Estimated by a model fitted to DFT

Compound  Symmetry  Case  Functional  Remark  Result
wurtzite ZnO  -  single Si atom replacing O adjacent to one Ga atom in place of a host Zn atom  estimated HSE06  -  binding energy (positive if they attract) (Fermi level at mid-gap) 0.24 eV
α-GaN  -  one Mn atom in place of a host Ga atom immediately neighbouring Y at a site normally held by Ga  surrogate HSE06  shallow levels aren't counted  ε(+2/+1) − E_V 0.39 eV
wurtzite AlN  P63mc  1NN complex of an extra Be atom between lattice sites with Zr substituting for Al  ML-HSE06  shallow levels aren't counted  transition level above valence band (+1/0) 4.37 eV
cubic BN  -  complex of La on the B site and a Fe_i interstitial  estimated HSE06  -  complex binding energy for total charge 0 0.73 eV
zinc-blende Si₀.₅Ge₀.₅  -  vanadium-on-Ge substitution paired with a Si interstitial, an ordered alloy  ML-predicted DFT-HSE06  -  E_bind (positive means attraction) for vanadium_Ge⁺¹ + Siᵢ⁰ ⇌ (vanadium_Ge-Siᵢ)⁺¹ 1.51 eV
4H-SiC  P63mc  1NN complex of In on the C sublattice with the C vacancy  estimated HSE06  shallow levels aren't counted  +3/+2 thermodynamic level (from VBM) 0.23 eV
alpha-SnO  P4/nmm  complex of La occupying one Sn site and substitutional Ga on the Sn site at nearest-neighbour separation  surrogate HSE06  shallow levels aren't counted  position of the 0/-2 level above the VBM 0.6 eV
HfO2  Pca21  Ag migration by the interstitial mechanism, polar orthorhombic, charge +2  estimated r2SCAN  -  migration barrier 1.67 eV
zinc-blende GaAs  F-43m  nearest-neighbor pair of interstitial lithium and silver on the gallium site  ML-HSE06  -  binding energy (positive if they attract) (Ag_Ga(-1) + Li_i(+1) → Ag_Ga–Li_i(0)) 0.53 eV
bixbyite Y2O3  -  substitutional N on the O site with a single N atom replacing O as its nearest neighbour  ML-predicted HSE06  -  binding energy (positive if they attract) (between neutral defects) 0.96 eV
diamond cubic Si  -  substitutional Au on the Si sublattice next to interstitial Co  ML-HSE06  -  stabilization energy of the pair in Au_Si(-1) + Co_i(0) → Au_Si–Co_i(-1) 1.36 eV
β-Ga2O3  -  Si on Ga's site next to interstitial Cr  ML-predicted HSE06  -  binding energy of the pair in charge state +3 -0.72 eV
HfZrO4  Pc  Li_Hf-N_O complex, an ordered alloy  surrogate HSE06  -  defect-pair binding energy for Li_Hf(-3) + N_O(+1) → Li_Hf–N_O(-2) 1.15 eV
C  Fd-3m  V_C-K_i pair  surrogate HSE06  shallow levels aren't counted  E(+1/0) − E_VBM 0.91 eV
hexagonal La2O3  -  Ag_int(+2)  surrogate r2SCAN  -  migration energy 1.12 eV
Al2O3  C2/m  Ag interstitial in charge state 0, θ-phase  ML-predicted r2SCAN  -  migration energy 0.17 eV
CuAu-I ordered InGaAs2  P-4m2  Cl_As-Be_i complex, an ordered alloy  ML-estimated HSE06  -  pair binding energy (Cl_As(0) + Be_i(+2) + 2 e⁻ → Cl_As–Be_i(0)) 0.72 eV
zinc-blende GaSb  F-43m  Fe substituting for Ga adjacent to substitutional O on the Sb site  ML-HSE06  -  energy gain upon Fe_Ga(-1) + O_Sb(-1) → Fe_Ga–O_Sb(-2) 0.27 eV
ZrO2  P21/c  interstitial Hf diffusion, monoclinic, charge +3  estimated r2SCAN  -  long-range migration barrier 2.37 eV
β-Si3N4  -  As_N-C_N pair  ML-predicted HSE06  -  binding energy, neutral complex from neutral partners 0.55 eV
low quartz (SiO2)  -  K interstitial with Y occupying one Si site as its nearest neighbour  ML-HSE06  -  binding energy (positive if they attract) (between neutral defects) 6.97 eV
HfSiO4  I41/amd  one N atom in place of a host O atom directly beside the W-on-Hf substitution  ML-estimated HSE06  -  Fermi-level-dependent binding energy at the valence band's top -2.83 eV
germanium  -  Zr occupying one Ge site as a nearest neighbour of the V_Ge defect  ML-estimated HSE06  -  equilibrium binding energy at the valence band's top 1.26 eV
In2O3  Ia-3  H migration by the interstitial mechanism, bixbyite, charge +1  estimated HSE06  -  hopping barrier for long-range diffusion 0.79 eV
sinoite (Si2N2O)  -  Ge in place of one Si atom next to a Ta_Si substitution  ML-HSE06  shallow levels aren't counted  -2/-3 level relative to the VBM 6.19 eV
zinc-blende InP  -  Se at a site normally held by P in the first coordination shell of the Li-on-In substitution  ML-estimated HSE06  -  binding energy for all-neutral constituents 1.97 eV
crystalline InGaZnO4, with Ga and Zn ordered in rows  -  nearest-neighbor pair of a Cr_i interstitial and an Al atom occupying a Zn site  estimated HSE06  shallow levels aren't counted  E(+2/+1) − E_VBM 2.3 eV
ZnTe  F-43m  Be on Zn's site next to interstitial H  surrogate HSE06  -  charge-neutral pair binding energy 0.33 eV
bulk 2H-WS2  -  F_S-In_W complex  ML-estimated HSE06  -  binding energy (positive if they attract) (F_S(0) + In_W(-2) → F_S–In_W(-2)) 1.07 eV
rutile SnO2  -  Cu at a Sn site next to Y in place of one Sn atom  ML-predicted HSE06  shallow levels aren't counted  ε(-3/-4) referenced to the valence band edge 2.84 eV
AlAs  -  0 state of C on As moving with a neighbouring V_As, zinc-blende  ML-estimated HSE06  -  activation energy for migration 2.63 eV